Li2NpPuS4 (space group P2/m), (10-1) surface, from the bulk band edges | ML-r²SCAN | ionization potential 4.02 eV